Surrogate-model predictions

Q: What does ML-estimated r2SCAN+rVV10 give for a film of orthorhombic Au2O3 (110) on post-perovskite CaPtO3 (001)?
A: The work of separation per unit area is 1.9 J/m2.

Q: What does ML-estimated r2SCAN+rVV10 give for V (110) bonded to HfO2 (110) (polar orthorhombic hafnia type) (remark: this method failed a lab check: a work of adhesion's change between two substrates)?
A: The interface separation energy is 2.6 J/m2.

Task: estimate the ML-estimated r2SCAN+rVV10 result for a film of tetragonal CoGa3 (100) on cubic CdS (110) (remark: this method failed a lab check: work of separation).
Answer: work of separation per unit area 1 J/m2

Q: What does ML-estimated r2SCAN+rVV10 give for a film of hexagonal NiSb (10-10) on M-LiTa3O8 (010) (remark: this method failed a lab check: work of separation)?
A: The work of separation per unit area is 0.5 J/m2.

Q: What does ML-estimated r2SCAN+rVV10 give for a film of CaF2-type NiSi2 (111) on trigonal Mg4Ta2O9 (0001) (remark: this method failed a lab check: work of separation)?
A: The work of separation per unit area is 0.6 J/m2.

Task: estimate the ML-estimated r2SCAN+rVV10 result for Pb (001) bonded to Li-terminated γ-LiAlO2-type LiAlO2 (101) (remark: this method failed a lab check: a work of adhesion's change between two substrates).
Answer: interface separation energy 0.3 J/m2

Task: estimate the ML-estimated r2SCAN+rVV10 result for a film of tetragonal TaO2 (100) on hexagonal Sm (0001).
Answer: work of separation per unit area 2.3 J/m2

Task: estimate the ML-estimated r2SCAN+rVV10 result for a film of orthorhombic Cr3C2 (100) on C49 HfGe2 (010).
Answer: work of separation per unit area 3.9 J/m2

Q: What does ML-estimated r2SCAN+rVV10 give for RuAl (110) bonded to rutile-type IrO2 (101) (remark: this method has passed no lab check, and failed one on pairs that react)?
A: The interface separation energy is 3.7 J/m2.

Task: estimate the ML-estimated r2SCAN+rVV10 result for a film of tetragonal BaHfN2 (001) on monoclinic Al2O3 (100).
Answer: work of separation per unit area 0.7 J/m2

Task: estimate the ML-estimated r2SCAN+rVV10 result for a film of cubic ZnTe (110) on orthorhombic OsP2 (101).
Answer: work of separation per unit area 1 J/m2

Q: What does ML-estimated r2SCAN+rVV10 give for Sc (0001) bonded to rock salt-type NaCl (110) (remark: this method failed a lab check: a work of adhesion's change between two substrates)?
A: The interface separation energy is 0.9 J/m2.

Q: What does ML-estimated r2SCAN+rVV10 give for a film of orthorhombic YGe (001) on orthorhombic InS (010) (remark: this method failed a lab check: work of separation)?
A: The work of separation per unit area is 1.5 J/m2.

Q: What does ML-estimated r2SCAN+rVV10 give for a film of hexagonal SrAs (10-10) on cubic CsAu (110)?
A: The work of separation per unit area is 0.7 J/m2.

Q: What does ML-estimated r2SCAN+rVV10 give for CuAu (101) bonded to ZrO2 (111) (baddeleyite type) (remark: this method failed a lab check: a work of adhesion's change between two substrates)?
A: The interface separation energy is 0.9 J/m2.

Q: What does ML-estimated r2SCAN+rVV10 give for Pna21 BiInO3(100) on F-43m BAs(110)?
A: The work of separation per unit area is 1.8 J/m2.

Q: What does ML-estimated r2SCAN+rVV10 give for a film of cubic ThN (110) on orthorhombic Al4CO4 (110) (remark: this method failed a lab check: work of separation)?
A: The work of separation per unit area is 1.4 J/m2.

Q: What does ML-estimated r2SCAN+rVV10 give for a film of bct In (101) on tetragonal InGaAs2 (112) [zincblende (110)] (remark: this method failed a lab check: work of separation)?
A: The work of separation per unit area is 0.8 J/m2.

Q: What does ML-estimated r2SCAN+rVV10 give for a film of tetragonal Ca2ZnN2 (001) on tetragonal Cu2ZnGeS4 (001)?
A: The work of separation per unit area is 1.3 J/m2.

Q: What does ML-estimated r2SCAN+rVV10 give for a film of cubic CoAl (110) on tetragonal YB4 (110)?
A: The work of separation per unit area is 3.7 J/m2.

Q: What does ML-estimated r2SCAN+rVV10 give for a film of cubic BaNbO3 (100) on orthorhombic SrZrO3 (101) (remark: this method failed a lab check: work of separation)?
A: The work of separation per unit area is 2.9 J/m2.

Q: What does ML-estimated r2SCAN+rVV10 give for a film of face-centered cubic Ac (111) on trigonal ZrSe2 (0001) (remark: this method failed a lab check: work of separation)?
A: The work of separation per unit area is 1.7 J/m2.

Task: estimate the ML-estimated r2SCAN+rVV10 result for a film of tetragonal NbAs (001) on orthorhombic V6Si5 (010).
Answer: work of separation per unit area 4.5 J/m2

Task: estimate the ML-estimated r2SCAN+rVV10 result for a film of rhombohedral PdCoO2 (0001) on L12 TmIn3 (111).
Answer: work of separation per unit area 4 J/m2

Q: What does ML-estimated r2SCAN+rVV10 give for Ba(110) on YVO4(110) (zircon structure) (remark: this method failed a lab check: a work of adhesion's change between two substrates)?
A: The interface separation energy is 1.1 J/m2.

Task: estimate the ML-estimated r2SCAN+rVV10 result for a film of tetragonal Ti5Se4 (100) on hexagonal Zr (10-11).
Answer: work of separation per unit area 2 J/m2

Q: What does ML-estimated r2SCAN+rVV10 give for Al (111) bonded to M′-fergusonite-type YTaO4 (−111) (remark: this method failed a lab check: a work of adhesion's change between two substrates)?
A: The interface separation energy is 0.9 J/m2.

Q: What does ML-estimated r2SCAN+rVV10 give for a film of tetragonal YSi2 (001) on cubic LaAlO3 (110) (remark: this method failed a lab check: work of separation)?
A: The work of separation per unit area is 1.2 J/m2.

Q: What does ML-estimated r2SCAN+rVV10 give for a film of hexagonal SrAg5 (10-10) on tetragonal WB (001)?
A: The work of separation per unit area is 2.2 J/m2.

Q: What does ML-estimated r2SCAN+rVV10 give for I4/mmm Y2BiO2(103) on Fm-3m ThN(100)?
A: The work of separation per unit area is 1.6 J/m2.

Task: estimate the ML-estimated r2SCAN+rVV10 result for a film of tetragonal Zr5Te4 (110) on cubic ScPd3 (100).
Answer: work of separation per unit area 2 J/m2

Task: estimate the ML-estimated r2SCAN+rVV10 result for a film of cubic SrMg (110) on tetragonal LaOF (100) (remark: this method failed a lab check: work of separation).
Answer: work of separation per unit area 1.2 J/m2